| Crystal | Method | Remark | Modulus of elasticity [GPa] |
|---|---|---|---|
| Sc0.35Ti0.34Hf0.31O1.82 glass | ML-r2SCAN+rVV10 | a learned potential made the glass | 135 |
| amorphous Zr57Co43 oxide | ML-r2SCAN+rVV10 | a learned potential made the glass | 126 |
| Sb0.39Sr0.37Ge0.24 glass | ML-r2SCAN+rVV10 | a learned potential made the glass | 35.2 |
| amorphous hafnium lanthanum silicon oxide (Hf0.61La0.31Si0.08O1.845) | ML-r2SCAN+rVV10 | a learned potential made the glass | 113 |
| Te0.52Sb0.27As0.15Se0.06 glass | ML-r2SCAN+rVV10 | a learned potential made the glass | 20.6 |
| Zr0.35La0.27Al0.26Si0.12O1.73 glass | ML-r2SCAN+rVV10 | a learned potential made the glass | 107 |
| amorphous Co50K33P17 oxide | ML-r2SCAN+rVV10 | a learned potential made the glass | 38.7 |
| Ge0.53Se0.25Te0.22 glass | ML-r2SCAN+rVV10 | a learned potential made the glass | 32.6 |
| silicon aluminum oxynitride glass (Si0.65Al0.35O1.05N0.517) | ML-r2SCAN+rVV10 | a learned potential made the glass | 146 |
| glassy Co0.57Fe0.23Ta0.2 | ML-r2SCAN | a learned potential made the glass; the modulus is about 15% above a fully relaxed glass's | 167 |
| Si0.61P0.22Y0.17O2.02 glass | ML-r2SCAN+rVV10 | a learned potential made the glass | 64 |
| Si0.72H0.16Ti0.07O0.05 glass (mass density 1.943 g cm⁻³) | ML-r2SCAN+rVV10 | a learned potential made the glass | 76 |
| glassy W0.46Y0.28B0.16La0.1 | ML-r2SCAN | a learned potential made the glass; the modulus is about 15% above a fully relaxed glass's | 77 |
| Si0.91O0.09 glass (mass density 2.897 g cm⁻³) | ML-r2SCAN+rVV10 | a learned potential made the glass | 156 |
| glassy Hf0.6B0.29Nb0.11 (mass density 3.048 g cm⁻³) | ML-r2SCAN+rVV10 | a learned potential made the glass | 203 |
| Ge0.39Co0.34Se0.27 glass | ML-r2SCAN+rVV10 | a learned potential made the glass | 68 |
| Si0.67Al0.21B0.08Ta0.04O1.88 glass | ML-r2SCAN+rVV10 | a learned potential made the glass | 67 |
| Ti0.77Te0.23Ox glass | ML-r2SCAN+rVV10 | a learned potential made the glass | 91 |
| La0.44Si0.43Ti0.13O1.78 glass | ML-r2SCAN+rVV10 | a learned potential made the glass | 79 |
| amorphous Sb25In11Se64 | ML-r2SCAN+rVV10 | a learned potential made the glass | 22.6 |
| silicon-nitrogen-hydrogen glass (78 at.% Si, 11 at.% N and 11 at.% H, mass density 2.501 g cm⁻³) | ML-r2SCAN+rVV10 | a learned potential made the glass | 125 |
| Ga0.67Si0.33O1.67 glass | ML-r2SCAN+rVV10 | a learned potential made the glass | 84 |
| Te0.75Se0.17Zn0.08 glass | ML-r2SCAN+rVV10 | a learned potential made the glass | 19.8 |
| Te0.71Ge0.15Sb0.14 glass | ML-r2SCAN+rVV10 | a learned potential made the glass | 20.8 |